## La3FeTe in P2_1/m, No. 11
ML-r2SCAN+rVV10 results
product of bulk resistivity and mean free path (ρ0λ) along the optimal axis: 28.6 ×10⁻¹⁶ Ω m²